Output of a DFT surrogate for known or invented materials.

When triclinic C7H9CuNO7V2 (P-1) is calculated with ML-r2SCAN+rVV10, the hole density of states mass is 11 m_e.
When triclinic SnAg2BaTeO3 (P-1) is calculated with ML-r2SCAN+rVV10 and r2SCAN, the hole Frohlich coupling is 2.7.
We ran ML-HSE06 with spin–orbit coupling on Al0.875Ga0.125As0.6875P0.3125/In0.25Al0.75As0.6875P0.3125 on GaAs(001) and found that its estimated first layer's gap is 1.9 eV.
When Sr5PdGa2 (P4/mbm) is calculated with ML-r²SCAN, the reflectance (450 nm) is 49 %.